Estimated by a model fitted to DFT

With ML-r2SCAN+rVV10, we obtain for cubic Mg₂Sn(111) on cubic GaAs(110) a work of separation of 0.68 J/m2. Calculations on orthorhombic WTe₂(001) on orthorhombic MgTi₂O₅(001) with ML-r2SCAN+rVV10 (remark: this method failed a lab check: work of separation) yield a work of separation of 0.3 J/m2. Calculations on hexagonal YSF(0001) on hexagonal WS₂(0001) with ML-r2SCAN+rVV10 yield a work of separation of 0.23 J/m2. Calculations on the Sr-terminated orthorhombic perovskite-structured SrHfO₃(101)/Be(0001) interface with ML-r2SCAN+rVV10 (remark: this method failed a lab check: a work of adhesion's change between two substrates) yield a work of separation of 1.25 J/m2. Calculations on hexagonal Hf(101̄0) on tetragonal Mo₂N(001) with ML-r2SCAN+rVV10 yield a work of separation of 4.12 J/m2. Calculations on C49 HfGe₂(010) on hexagonal Dy(101̄0) with ML-r2SCAN+rVV10 yield a work of separation of 3 J/m2. With ML-r2SCAN+rVV10, we obtain for cubic TaIr₃(111) on hexagonal Cr₂AlC(0001) a work of separation of 6.37 J/m2. Calculations on tetragonal CuMnAs(001) on rhombohedral SnSb₂Te₄(0001) with ML-r2SCAN+rVV10 (remark: this method failed a lab check: work of separation) yield a work of separation of 1.3 J/m2. With ML-r2SCAN+rVV10, we obtain for body-centered cubic Na(110) on orthorhombic Cr₃C₂(100) a work of separation of 1.39 J/m2. With ML-r2SCAN+rVV10, we obtain for cubic Cu₃Au(110) on B32 LiGa(110) a work of separation of 2.21 J/m2. Calculations on orthorhombic perovskite SrNbO₃(010) on tetragonal BaHfN₂(001) with ML-r2SCAN+rVV10 (remark: this method failed a lab check: work of separation) yield a work of separation of 3.21 J/m2. With ML-r2SCAN+rVV10, we obtain for P42/ncm AuI(001) on Pnnm OsSb2(110) a work of separation of 0.31 J/m2. With ML-r2SCAN+rVV10, we obtain for orthorhombic Bi₂GeO₅(100) on orthorhombic La₂TiO₅(100) a work of separation of 2 J/m2. Calculations on orthorhombic CoB(001) on monoclinic Ni₃Sn₄(100) with ML-r2SCAN+rVV10 yield a work of separation of 4.03 J/m2. Calculations on orthorhombic Cu₂GeTe₃(101) on rhombohedral BaSiF₆(112̄0) with ML-r2SCAN+rVV10 (remark: this method failed a lab check: work of separation) yield a work of separation of 0.32 J/m2. Calculations on Pm-3m ScRh3(110) on I-42m Cu2ZnGeS4(110) with ML-r2SCAN+rVV10 (remark: this method failed a lab check: work of separation) yield a work of separation of 2.81 J/m2. Calculations on the ruthenium diboride-structured RuB₂(210)/Ce(001) interface with ML-r2SCAN+rVV10 (remark: this method has passed no lab check, and failed one on pairs that react) yield a work of separation of 3.79 J/m2. Calculations on cubic ZrRh₃(100) on rhombohedral Cs₂O(101̄4) with ML-r2SCAN+rVV10 (remark: this method failed a lab check: work of separation) yield a work of separation of 1.07 J/m2. With ML-r2SCAN+rVV10, we obtain for the Co-terminated FeSi-structured CoSi(111)/Ir(111) interface (remark: this method has passed no lab check, and failed one on pairs that react) a work of separation of 4.02 J/m2. Calculations on hexagonal Hf₅Si₃(101̄0) on fluorite-type PtIn₂(110) with ML-r2SCAN+rVV10 yield a work of separation of 3.06 J/m2. With ML-r2SCAN+rVV10, we obtain for C2/m As2Te3(100) on Pnma GeSe(100) a work of separation of 0.23 J/m2. Calculations on C2/m Nb6C5(11-1) on P6/mmm SrPd5(11-21) with ML-r2SCAN+rVV10 yield a work of separation of 3.77 J/m2. Calculations on L12 ScRh₃(110) on monoclinic MoO₂(101̄) with ML-r2SCAN+rVV10 yield a work of separation of 2.36 J/m2. Calculations on hexagonal Ru(0001) on cubic Co₂MnGa(100) with ML-r2SCAN+rVV10 yield a work of separation of 5.4 J/m2. Calculations on RuAl(110) on VSi2(0001) (C40 structure) with ML-r2SCAN+rVV10 (remark: this method has passed no lab check, and failed one on pairs that react) yield a work of separation of 4.53 J/m2. Calculations on cubic BaSnO₃(110) on cubic CuI(110) with ML-r2SCAN+rVV10 yield a work of separation of 0.99 J/m2. With ML-r2SCAN+rVV10, we obtain for Im-3m V(110) on P2/c Lu2WO6(001) (remark: this method failed a lab check: work of separation) a work of separation of 3.4 J/m2. With ML-r2SCAN+rVV10, we obtain for the Mg-terminated aluminium diboride-structured MgB₂(0001)/Pt₃Sn(111) interface (remark: this method has passed no lab check, and failed one on pairs that react) a work of separation of 3.44 J/m2. With ML-r2SCAN+rVV10, we obtain for face-centered cubic Pt(110) on cubic ScPt₃(111) a work of separation of 3.94 J/m2. Calculations on trigonal Sc₂C(0001) on tetragonal Ta₅Si₃(110) with ML-r2SCAN+rVV10 yield a work of separation of 3.01 J/m2. With ML-r2SCAN+rVV10, we obtain for P42/n Hf3Ge(100) on Pm-3m NbRh3(100) a work of separation of 4.97 J/m2. Calculations on triclinic CaGe₂O₅(010) on cubic K₂Se(111) with ML-r2SCAN+rVV10 yield a work of separation of 0.43 J/m2.